These calculated values have been blurred a little, so none is exact.

As for iron substituted for gallium or indium at the interface between In0.25Ga0.75As and the GaAs(001) substrate (1.56×10¹⁴ cm⁻²), the impurity segregation energy (interface minus bulk In0.25Ga0.75As) with approximate r2SCAN meta-GGA comes out at 0.1 eV.
The short answer is that the approximate r2SCAN+rVV10 with HSE06 band edges barrier height for electrons going from the bottom layer to the top layer for PtSTe on PtS2 is about 0.83 eV.
Question: For helium diffusing interstitially in zircon-type ZrSiO4 (charge state 0), what is the migration energy (E_m) parallel to [0 0 1] in approximate HSE06 hybrid DFT? Answer: about 0.06 eV.
Our approximate r2SCAN meta-GGA estimate of the metastable (2+/1+) defect level above the top of the valence band for a pair made of the hydrogen interstitial and fluorine on the oxygen site in zircon (ZrSiO4) is about 4.53 eV.
Based on approximate HSE06 hybrid DFT, the (1+/0) defect level below the bottom of the conduction band for a pair made of a substitutional platinum dopant and a substitutional bismuth dopant in Si is estimated at about 0.6 eV.
Note on a pair made of sulfur on the oxygen site and fluorine on the oxygen site in baddeleyite-type HfO2 (remark: a level of F_O–S_O may be missing): (3+/1+) defect level above the top of the valence band with approximate r2SCAN meta-GGA is about 1.13 eV.
In approximate HSE06 hybrid DFT, the migration barrier for 3D percolation associated with platinum diffusing interstitially in MgO (charge state 0) is 0.82 eV.
In this work, the n-type barrier height for the NiGa/InGaAs2(001) interface (remark: this method failed a lab check: a barrier's change between two contacts on one III–V crystal; this method failed a lab check: a barrier's change between two nitrides or other such compounds on Si or Ge) at the approximate r2SCAN with HSE06 band edges level is about -0.13 eV.
Based on approximate r2SCAN meta-GGA, the pair binding energy for C(O) (q = +3) + F(O) (q = +1) ⇌ (C(O)–F(O)) (q = +4) (positive if bound) for C on O's site next to F on O's site in HfO2 (Pca21) is estimated at -0.6 eV.
